Predictions of a model fitted to DFT for real and hypothetical materials

Calculations on the GaAs–In0.125Ga0.875As0.4375P0.5625 heterointerface, strained to GaAs (110) with ML-HSE06 + SOC (remark: this method failed a lab check) yield a barrier height for holes going from GaAs to In0.125Ga0.875As0.4375P0.5625 of 0.20 eV.

With ML-HSE06 + SOC, we obtain for the Si0.25Ge0.75–Ge0.875Sn0.125 heterointerface, strained to GaAs0.875Sb0.125 (001) (remark: this method failed a lab check) a barrier height for holes going from Si0.25Ge0.75 to Ge0.875Sn0.125 of -0.33 eV.

Calculations on the In0.5625Ga0.4375As–GaAs heterointerface, strained to In0.75Ga0.25P (001) with ML-HSE06 + SOC (remark: this method failed a lab check) yield a barrier height for holes going from In0.5625Ga0.4375As to GaAs of 0.03 eV.

Calculations on the In0.625Ga0.375P–Al0.875Ga0.125As0.625Sb0.375 heterointerface, strained to InP (110) with ML-HSE06 + SOC (remark: this method failed a lab check) yield a barrier height for holes going from In0.625Ga0.375P to Al0.875Ga0.125As0.625Sb0.375 of -0.31 eV.

Calculations on the In0.125Ga0.875As–In0.375Al0.625As0.4375P0.5625 heterointerface, strained to Hg0.625Mg0.375Se (110) with ML-HSE06 + SOC (remark: this method failed a lab check) yield a barrier height for holes going from In0.125Ga0.875As to In0.375Al0.625As0.4375P0.5625 of 0.50 eV.

Calculations on the In0.75Al0.25P–Si0.34375Ge0.65625 heterointerface, strained to Ge (110) with ML-HSE06 + SOC (remark: this method failed a lab check) yield a barrier height for holes going from In0.75Al0.25P to Si0.34375Ge0.65625 of -0.77 eV.

With ML-HSE06 + SOC, we obtain for the In0.5Ga0.5As0.9375Sb0.0625–Al0.5625Ga0.4375As0.25Sb0.75 heterointerface, strained to GaAs (001) (remark: this method failed a lab check) a barrier height for holes going from In0.5Ga0.5As0.9375Sb0.0625 to Al0.5625Ga0.4375As0.25Sb0.75 of -0.40 eV.

With ML-HSE06 + SOC, we obtain for the In0.5625Ga0.4375As–Al0.875Ga0.125Sb heterointerface, strained to InP (001) (remark: this method failed a lab check) a barrier height for holes going from In0.5625Ga0.4375As to Al0.875Ga0.125Sb of -0.49 eV.

Calculations on the In0.625Al0.1875Ga0.1875As–In0.75Ga0.25As0.875P0.125 heterointerface, strained to AlAs (001) with ML-HSE06 + SOC (remark: this method failed a lab check) yield a barrier height for holes going from In0.625Al0.1875Ga0.1875As to In0.75Ga0.25As0.875P0.125 of -0.08 eV.

With ML-HSE06 + SOC, we obtain for the ZnSe–Al0.4375Ga0.5625As heterointerface, strained to GaAs (001) (remark: this method failed a lab check) a barrier height for holes going from ZnSe to Al0.4375Ga0.5625As of -0.71 eV.

Calculations on the GaSb–In0.125Al0.875As0.3125Sb0.6875 heterointerface, strained to GaSb (001) with ML-HSE06 + SOC (remark: this method failed a lab check) yield a barrier height for holes going from GaSb to In0.125Al0.875As0.3125Sb0.6875 of 0.52 eV.

With ML-HSE06 + SOC, we obtain for the In0.6875Al0.3125P–Al0.25Ga0.75As0.5P0.5 heterointerface, strained to In0.375Al0.625As (001) (remark: this method failed a lab check) a barrier height for holes going from In0.6875Al0.3125P to Al0.25Ga0.75As0.5P0.5 of -0.45 eV.